formula & symmetry & method & intrinsic resistivity at 300 K [uOhm cm] \\
\hline
Ti$_{2}$InC MAX phase & - & ML-PBEsol & 10.9 \\
MgAg$_{4}$Sn$_{3}$PAu$_{7}$ & P4/mmm & ML-PBEsol + SOC & 18.6 \\
CaPt$_{2}$Si & P6$_{2}$22 & ML-r2SCAN & 45.0 \\
CuAl$_{3}$ & Cmcm & ML-r2SCAN & 6.9 \\
Mg2Bi4PdAu & Pmn21 & ML-PBEsol + SOC & 52 \\
Hf3Sc7N10 & R3 & ML-PBEsol + SOC & 11.6 \\
Ta$_{2}$AlC & R3m & ML-r2SCAN & 14.4 \\
Ca$_{2}$Al$_{3}$Si$_{5}$ & Pm & ML-r2SCAN & 32.8 \\
Zr3TiFe6Pt4C5 & Pm-3m & ML-r2SCAN & 51 \\
ScTe$_{3}$ & Cmcm & ML-r2SCAN & 24.2 \\
Mn3Si & Fm-3m & ML-PBEsol & 50 \\
Re$_{6}$RuOs & P-6m2 & ML-r2SCAN & 15.8 \\
MgPd2 & Pnma & ML-r2SCAN & 4.8 \\
SrPt$_{9}$Au$_{4}$ & I4/mcm & ML-r2SCAN & 30.8 \\
YMnSb$_{2}$As & P6$_{3}$/mmc & ML-PBEsol + SOC & 47 \\
Cr$_{3}$Rh$_{4}$Si & I4/mmm & ML-PBEsol & 54 \\
Ti$_{2}$Cu$_{3}$Ni$_{4}$Pd$_{9}$ & I4mm & ML-r2SCAN & 16.4 \\
Sr2CaLa3Si12 & R-3m & ML-r2SCAN & 49 \\
Nb$_{3}$V$_{8}$In$_{2}$C$_{5}$ & P2$_{1}$/m & ML-r2SCAN & 58 \\
IrPd$_{2}$Sn & Fm-3m & ML-r2SCAN & 22.4 \\
ErCe$_{3}$N$_{4}$ & Cmmm & ML-r2SCAN & 39.2 \\
ScHfN2 & R-3m & ML-r2SCAN & 11.0 \\
MgTiAl$_{2}$ & P4/mmm & ML-PBEsol + SOC & 14.1 \\
Cu$_{2}$PtTe$_{6}$ & P-31m & ML-r2SCAN & 35.1 \\